Machine-learning estimates, not calculations

Task: estimate the ML-r2SCAN+rVV10 result for an Y(0001)/W-terminated W$_2$B(001) (CuAl2 type) stack (remark: this method has passed no lab check, and failed one on pairs that react).
Answer: separation work 3.62 J/m²

Task: estimate the ML-r2SCAN+rVV10 result for Cu$_3$Al(001)/Cu$_3$PSe$_4$(110) (remark: this method failed a lab check: work of separation).
Answer: ideal work of separation (W$_{sep}$) 1.05 J/m²

Task: estimate the ML-r2SCAN+rVV10 result for PdSb$_2$(110)/CsH(110) (remark: this method failed a lab check: work of separation).
Answer: ideal work of separation (W$_{sep}$) 1.02 J/m²

Task: estimate the ML-r2SCAN+rVV10 result for P63mc CdSe(11-20) on P21 HfZrO4(001) [ferroelectric hafnia (100)].
Answer: ideal work of separation (W$_{sep}$) 0.64 J/m²

Q: What does ML-r2SCAN+rVV10 give for P42/n Zr3Ge(100) on Pmc21 AlInN2(100) [wurtzite (11-20)] (remark: this method failed a lab check: work of separation)?
A: The ideal work of separation (W$_{sep}$) is 3.8 J/m².

Q: What does ML-r2SCAN+rVV10 give for Pm-3n W(111) on Fm-3m AcH2(111)?
A: The ideal work of separation (W$_{sep}$) is 3.03 J/m².

Task: estimate the ML-r2SCAN+rVV10 result for FePt(001)/ErAs(100).
Answer: ideal work of separation (W$_{sep}$) 2.61 J/m²

Q: What does ML-r2SCAN+rVV10 give for NbGa$_3$(101)/CuInTe$_2$(110) (remark: this method failed a lab check: work of separation)?
A: The ideal work of separation (W$_{sep}$) is 1.44 J/m².

Task: estimate the ML-r2SCAN+rVV10 result for a Ce(111)/TaN(10−10) (tungsten carbide structure) stack (remark: this method has passed no lab check, and failed one on pairs that react).
Answer: separation work 3.14 J/m²

Task: estimate the ML-r2SCAN+rVV10 result for P-6m2 NbN(10-10) on Fd-3m LiZn(100).
Answer: ideal work of separation (W$_{sep}$) 1.7 J/m²

Task: estimate the ML-r2SCAN+rVV10 result for Pca21 HfO2(100) on I41/a CaMoO4(001).
Answer: ideal work of separation (W$_{sep}$) 2.3 J/m²

Task: estimate the ML-r2SCAN+rVV10 result for CoSi$_2$(110)/LaCu$_2$(0001).
Answer: ideal work of separation (W$_{sep}$) 2.95 J/m²

Task: estimate the ML-r2SCAN+rVV10 result for NbGa$_3$(101)/MgBr$_2$(0001) (remark: this method failed a lab check: work of separation).
Answer: ideal work of separation (W$_{sep}$) 0.25 J/m²

Task: estimate the ML-r2SCAN+rVV10 result for MoC(10-10)/ZrGe$_2$(010).
Answer: ideal work of separation (W$_{sep}$) 3.75 J/m²

Q: What does ML-r2SCAN+rVV10 give for P4/mmm FePt(001) on Fddd TiSi2(010)?
A: The ideal work of separation (W$_{sep}$) is 4.38 J/m².

Q: What does ML-r2SCAN+rVV10 give for TaNi$_3$(001)/LaAsTe(100) (remark: this method failed a lab check: work of separation)?
A: The ideal work of separation (W$_{sep}$) is 2.25 J/m².

Task: estimate the ML-r2SCAN+rVV10 result for Mo$_3$Si(100)/PtCoO$_2$(0001).
Answer: ideal work of separation (W$_{sep}$) 6.16 J/m²

Q: What does ML-r2SCAN+rVV10 give for Li$_2$O(111)/NbBO$_4$(100)?
A: The ideal work of separation (W$_{sep}$) is 1.35 J/m².

Task: estimate the ML-r2SCAN+rVV10 result for LaNbO$_4$(010)/Cu$_3$VSe$_4$(110).
Answer: ideal work of separation (W$_{sep}$) 0.66 J/m²

Task: estimate the ML-r2SCAN+rVV10 result for R-3m SrZrN2(10-14) on P-3m1 Sm2O2S(0001).
Answer: ideal work of separation (W$_{sep}$) 1.14 J/m²

Q: What does ML-r2SCAN+rVV10 give for P63/mmc C(0001) on P6/mmm LaZn5(0001)?
A: The ideal work of separation (W$_{sep}$) is 0.64 J/m².

Q: What does ML-r2SCAN+rVV10 give for a CuAu(101)/Ga$_2$O$_3$(010) (β-gallia structure) stack (remark: this method failed a lab check: a work of adhesion's change between two substrates)?
A: The separation work is 1.44 J/m².

Q: What does ML-r2SCAN+rVV10 give for YAg(100)/Ta$_2$C(01-11)?
A: The ideal work of separation (W$_{sep}$) is 2.89 J/m².

Task: estimate the ML-r2SCAN+rVV10 result for Ni$_3$C(11-23)/RuP$_2$(010) (remark: this method failed a lab check: work of separation).
Answer: ideal work of separation (W$_{sep}$) 3.33 J/m²

Task: estimate the ML-r2SCAN+rVV10 result for TaAs(101)/NaRhO$_2$(0001) (remark: this method failed a lab check: work of separation).
Answer: ideal work of separation (W$_{sep}$) 1.07 J/m²

Task: estimate the ML-r2SCAN+rVV10 result for Na(100)/LaYO$_3$(100) (remark: this method failed a lab check: work of separation).
Answer: ideal work of separation (W$_{sep}$) 0.5 J/m²

Task: estimate the ML-r2SCAN+rVV10 result for Pnma PtSi(101) on R-3 BiI3(01-12) (remark: this method failed a lab check: work of separation).
Answer: ideal work of separation (W$_{sep}$) 0.91 J/m²

Q: What does ML-r2SCAN+rVV10 give for Fd-3m LaRu2(100) on C2/m CuAl(001)?
A: The ideal work of separation (W$_{sep}$) is 3.18 J/m².

Q: What does ML-r2SCAN+rVV10 give for ScB$_{12}$(110)/TiO$_2$(101) [I4$_1$/amd] (remark: this method failed a lab check: work of separation)?
A: The ideal work of separation (W$_{sep}$) is 1.75 J/m².

Task: estimate the ML-r2SCAN+rVV10 result for ZnAs(001)/tetragonal ZrO$_2$(001).
Answer: ideal work of separation (W$_{sep}$) 0.79 J/m²

Q: What does ML-r2SCAN+rVV10 give for Cmcm DyCl3(001) on C2221 BaNb2O6(001)?
A: The ideal work of separation (W$_{sep}$) is 0.44 J/m².

Q: What does ML-r2SCAN+rVV10 give for NbAs(001)/BaS$_3$(100) (remark: this method failed a lab check: work of separation)?
A: The ideal work of separation (W$_{sep}$) is 3.14 J/m².